# Surrogate-model predictions for possibly hypothetical materials

Al-terminated Ti3AlC2(0001) (312 MAX type) covered by Ru(0001) / ML-r2SCAN+rVV10 (remark: this method failed a lab check) / separation work 4.61 J m-2
AgMg(110) on InTaO4(010) (wolframite structure) / ML-r2SCAN+rVV10 (remark: this method failed a lab check) / separation work 1.61 J m-2
SrO(110) (rock salt type) covered by CuAu(101) / ML-r2SCAN+rVV10 (remark: this method failed a lab check) / separation work 1.27 J m-2
TaN-terminated Ta2N(−12−11) (ε-Fe2N type) covered by Ru(0001) / ML-r2SCAN+rVV10 (remark: this method failed a lab check) / separation work 4.96 J m-2